Task: estimate the ML-r²SCAN result for a (01-12)-oriented surface of Co<sub>3</sub>Cu<sub>5</sub>C (cobalt copper carbide) [R-3].
Answer: vacuum work function 4.63 eV

Task: estimate the ML model of the study of a defect (r2SCAN+rVV10, against HSE06's band edges) result for O on the Cl site in Ag<sub>2</sub>PdCl<sub>4</sub> (silver palladium chloride) [Cmce] (remark: further charges may be stable).
Answer: formation energy of the defect with the Fermi level at mid-gap, under growth conditions that favour it 1.64 eV